Learned estimates of DFT results for possibly hypothetical materials (not calculations):

| crystal | functional | remark | result |
|---|---|---|---|
| K0.5Ag0.5NbO3/KNb0.25Sb0.75O3 on LSAT(001) | an ML model of a dielectric-dependent hybrid + spin-orbit coupling | this method failed a lab check | VBO (K0.5Ag0.5NbO3 relative to KNb0.25Sb0.75O3) 1.26 eV |
| Sr0.5Pb0.5SnO3/SrHf0.75Ti0.25O3 heterostructure on a (001) SrTiO3 substrate | an ML model of a dielectric-dependent hybrid + spin-orbit coupling | this method failed a lab check | VBO (Sr0.5Pb0.5SnO3 relative to SrHf0.75Ti0.25O3) 0.94 eV |
| β-Al0.75In0.25GaO3/β-(Al0.625Ga0.375)2O3 heterostructure on a (−201) β-AlGaO3 substrate | an ML model of a dielectric-dependent hybrid + spin-orbit coupling | this method failed a lab check | VBO (β-Al0.75In0.25GaO3 relative to β-Al1.25Ga0.75O3) 0.43 eV |
| KNb0.25Sb0.75O3/AgTa0.25Sb0.75O3 heterostructure on a (001) KTa0.25Nb0.75O3 substrate | an ML model of a dielectric-dependent hybrid + spin-orbit coupling | this method failed a lab check | VBO (KNb0.25Sb0.75O3 relative to AgTa0.25Sb0.75O3) -0.90 eV |
| BaZrO3/PbTiO3 heterostructure on a (001) PrScO3 substrate | an ML model of a dielectric-dependent hybrid + spin-orbit coupling | this method failed a lab check | VBO (BaZrO3 relative to PbTiO3) -1.44 eV |
| NaTaO3/SrHfO3 on LaGaO3(001) | an ML model of a dielectric-dependent hybrid + spin-orbit coupling | this method failed a lab check | VBO (NaTaO3 relative to SrHfO3) 0.02 eV |
| YInO3/CaHfO3 heterostructure on a (001) SrTiO3 substrate | an ML model of a dielectric-dependent hybrid + spin-orbit coupling | this method failed a lab check | VBO (YInO3 relative to CaHfO3) 0.65 eV |
| LaAlO3/LaAl0.5Y0.5O3 heterostructure on a (001) SrTiO3 substrate | an ML model of a dielectric-dependent hybrid + spin-orbit coupling | this method failed a lab check | VBO (LaAlO3 relative to LaAl0.5Y0.5O3) 0.13 eV |
| CaSnO3/YScO3 heterostructure on a (001) SrTiO3 substrate | an ML model of a dielectric-dependent hybrid + spin-orbit coupling | this method failed a lab check | VBO (CaSnO3 relative to YScO3) -0.94 eV |
| K0.5Ag0.5Ta0.5Nb0.5O3/Sr0.5Pb0.5TiO3 on Sr0.5Pb0.5TiO3(001) | an ML model of a dielectric-dependent hybrid + spin-orbit coupling | this method failed a lab check | VBO (K0.5Ag0.5Ta0.5Nb0.5O3 relative to Sr0.5Pb0.5TiO3) -0.77 eV |
| KTaO3/SrHfO3 heterostructure on a (001) LaAl0.25Sc0.75O3 substrate | an ML model of a dielectric-dependent hybrid + spin-orbit coupling | this method failed a lab check | VBO (KTaO3 relative to SrHfO3) 0.27 eV |
| β-Al1.25In0.25Ga0.5O3/β-Al0.5In0.25Ga1.25O3 heterostructure on a (−201) β-In0.25Ga1.75O3 substrate | an ML model of a dielectric-dependent hybrid + spin-orbit coupling | this method failed a lab check | VBO (β-Al1.25In0.25Ga0.5O3 relative to β-Al0.5In0.25Ga1.25O3) -0.27 eV |
| SrHfO3/LaAlO3 heterostructure on a (001) KTa0.5Nb0.5O3 substrate | an ML model of a dielectric-dependent hybrid + spin-orbit coupling | this method failed a lab check | VBO (SrHfO3 relative to LaAlO3) -0.53 eV |
| KTa0.5Sb0.5O3/KTa0.75Sb0.25O3 heterostructure on a (001) KTaO3 substrate | an ML model of a dielectric-dependent hybrid + spin-orbit coupling | this method failed a lab check | VBO (KTa0.5Sb0.5O3 relative to KTa0.75Sb0.25O3) -0.12 eV |
| PbZr0.5Ti0.5O3/SrHf0.5Sn0.5O3 heterostructure on a (001) NaSbO3 substrate | an ML model of a dielectric-dependent hybrid + spin-orbit coupling | this method failed a lab check | VBO (PbZr0.5Ti0.5O3 relative to SrHf0.5Sn0.5O3) 1.71 eV |
| β-Al1.5In0.5O3/β-In0.25Ga1.75O3 on β-In0.25Ga1.75O3(010) | an ML model of a dielectric-dependent hybrid + spin-orbit coupling | this method failed a lab check | VBO (β-Al1.5In0.5O3 relative to β-In0.25Ga1.75O3) -0.20 eV |